Neural-network predictions for known or invented materials.

## orthorhombic TbO(NO3) (Aem2, no. 39)
ML-r2SCAN+rVV10 results
hole mass: 2.98 m₀

## ZrIn4C4 (P-3m1)
ML-r2SCAN meta-GGA results
plasma energy ħω_p: 2.37 eV

## amorphous Al65B29Si6 oxynitride with 35% N
ML-r2SCAN+rVV10 results
remark: a learned potential made the glass
ρ: 2.82 g/cc

## 1T-TaS2/GeS monolayer junction
ML-r2SCAN+rVV10 with HSE06 band edges results
remark: this method failed a lab check
electron Schottky barrier: 1.94 eV

## glassy B-P-Co-Si (30 at.% P, 17 at.% Co and 11 at.% Si, balance B)
ML-r2SCAN meta-GGA results
remark: a learned potential made the glass
formation energy per atom (E_form): -0.02 eV per atom

## tetragonal BaMg2Sn2O7 (I-4m2, no. 119)
ML-HSE06 hybrid DFT results
predicted bandgap energy: 3.71 eV

## film of cubic ZnGa2O4(111) on cubic GaP(110)
ML-r2SCAN+rVV10 with HSE06 band edges results
VBO (ZnGa2O4 − GaP): -2.28 eV

## Ba10V6O25 (P-6), (11-21) surface
ML-r2SCAN+rVV10 results
surface energy: 0.75 J/m2